Learned estimates of DFT results for known or invented materials (not first-principles results).

According to ML-r2SCAN+rVV10, 1L GaSe in contact with Ag(100) has an energy per unit area to separate the interface into unrelaxed slabs of 0.52 J/m2.
At the ML-DFT-r2SCAN level, Ba3Sc2Cu2P11 [Cc] shows a ΔHf of -0.89 eV per atom.
At the ML-DFT-HSE06 level, Mg5Zn4O9 [P-3m1] shows an estimated band gap of 4.34 eV.
According to ML-DFT-r2SCAN, the (01-15) surface of Mg2Rh3Ge [R-3m] has a surface energy of 1.56 J/m2.
At the ML-DFT-r2SCAN level, SrB2O3(OH)2 [P2_1] (remark: without LO-TO splitting) shows a maximum zone-center phonon frequency (no LO-TO splitting) of 3402 1/cm.
At the ML-r2SCAN+rVV10 level, amorphous 72.6SiO2-27.4P2O5 (mol%) (remark: a learned potential made the glass) shows an energy of formation ΔEf of -2.64 eV per atom.
At the ML-r2SCAN+rVV10 with HSE06 band edges level, the interface between Pd(111) and LaOCl(001) shows an n-type barrier height of 2.24 eV.
At the ML-DFT-r2SCAN level, Ti2GeO6 [I4/m] shows a mh* of 2.54 m_0.
According to an ML model of the study of adsorption in HSE06 (starting from r2SCAN's structures), the (310) surface of Li2AlF5 [I-43d] has an energy of adsorption of CO from the Heyd–Scuseria–Ernzerhof (HSE06) functional of -0.26 eV.
According to ML-DFT-r2SCAN, GaCr2VN2 [Cmcm] has an estimated band gap of 0.00 eV.
According to ML-r2SCAN+rVV10, a bilayer of GeSb2Te4 (remark: this method failed a lab check) has a W_sep of 0.328 J/m2.
According to an ML model of the study of adsorption in HSE06+D4 (starting from r2SCAN's structures), the (110) surface of Sr2Ge3O8 [P-1] has a ΔE_ads(CO) at the HSE06-D4 level of -0.44 eV.
According to ML-r2SCAN, quasi-harmonic to first order, NdCoSi3 [I4mm] has an αV/3 at room temperature (r2SCAN) of 10.2 ppm/°C.
According to ML-DFT-r2SCAN, La4Zr2V3Ir2RhO4 [Amm2] has an estimated band gap of 0.00 eV.
At the ML-r2SCAN+rVV10 with HSE06 band edges level, rhombohedral As(0001) deposited on rhombohedral GaF3(0001) (remark: this method failed a lab check) shows an n-type barrier height of 0.86 eV.
At the ML model of the study of adsorption in HSE06 (starting from r2SCAN's structures) level, the (10-1) surface of K2WO3S [C2/m] shows a H adsorption energy (HSE06) of 1.23 eV.